ML-r2SCAN predicts that MgBeSe2 in Pna2_1, orthorhombic has a modulus of rigidity of 29.5 GPa.